Within ML-DFT (r2SCAN), CsLaNb2O7 (#26) is found to have an ε(0) of 51.6. K6SeS2 (#71) was studied in ML-r2SCAN and r2SCAN+rVV10, where its ε(0) equals 5.88. Within ML-r2SCANh, InMoN3 (#9) is found to have an ε(0) of 12.8. Within ML-r2SCAN+U and HSE06, CaFe(CO3)2 (#2) is found to have an ε(0) of 8.4.